| Compound | Space group | Case | Functional | Remark | E(0/-) - E_VBM [eV] |
|---|---|---|---|---|---|
| RbLaCdTe3 | Cmcm, no. 63 | Cd-on-La antisite defect | ML-r2SCAN+rVV10 with HSE06 band edges | further charges may be stable | 0.54 |